Estimated by a model fitted to DFT

According to ML-DFT-HSE06, the Si–Cu complex (Si_O–Cu_i) in α-Al2O3 (R-3c) has a binding energy (positive if they attract) (Si_O(+4) + Cu_i(+2) → Si_O–Cu_i(+6)) of -1.96 eV.
According to estimated DFT-HSE06, the Ca–Li complex (Ca_Zn–Li_Zn) in wurtzite ZnO (P63mc) has a binding energy (positive if they attract) (Ca_Zn(0) + Li_Zn(-1) → Ca_Zn–Li_Zn(-1)) of 0.02 eV.
According to ML-DFT-HSE06, a complex of substitutional S on the Si site and substitutional vanadium on the Si site in 4H-SiC (P63mc) has a binding energy (positive if they attract) (between neutral defects) of 1.29 eV.
At the ML-DFT-HSE06 level, the Ge–Pd complex (Ge_Si–Pd_Si) in diamond cubic Si shows a binding energy (positive if they attract) (between neutral defects) of 0.1 eV.
At the ML-estimated DFT-HSE06 level, the As–vacancy complex (As_W–V_W) in 2H-WS2 shows a binding energy (positive if they attract) (As_W(-1) + v_W(-2) → As_W–v_W(-3)) of -0.59 eV.
At the estimated DFT-HSE06 level, the Li–Sc complex (Li_Ga–Sc_Ga) in β-Ga2O3 (C2/m) shows a binding energy (positive if they attract) (between neutral defects) of 0.18 eV.
At the ML-predicted DFT-HSE06 level, Cl on O's site next to Nb on Hf's site in HfSiO4 (I41/amd) shows a binding energy (positive if they attract) (Cl_O(-1) + Nb_Hf(-2) → Cl_O–Nb_Hf(-3)) of 0.64 eV.
At the ML-estimated DFT-HSE06 level, the F–O complex (F_i–O_i) in zinc-blende GaAs (F-43m) shows a binding energy (positive if they attract) (F_i(+1) + O_i(0) → F_i–O_i(+1)) of 0.43 eV.